Compound; Symmetry; Functional; Remark; Result
tetragonal BaPt₂Ge₂ (100) surface; P4/nmm; ML-r²SCAN; -; work function 3.49 eV
triclinic KHgAuSnTe₄; P1̄; ML-r²SCAN; -; CBM effective mass 0.38 m_0
crystalline Nb₃ZnN₄/a-ZrO₂ interface, with 7 O/nm² at the interface; -; ML-r²SCAN; "a learned potential made the glass; this method failed a lab check"; effective work function of the metal on the dielectric 5.06 eV
monoclinic W₃Ni₄Pt₂ (110) surface; C2/m; ML-RPBE; -; CH₃ adsorption energy using the revised PBE functional of Hammer, Hansen and Nørskov 0.27 eV